Estimated by a model fitted to DFT

| Formula | Space group | System | Method | Migration barrier [eV] |
|---|---|---|---|---|
| TiO2 | P42/mnm | Cu interstitial in charge state +3, rutile | ML-predicted r2SCAN | 0.47 |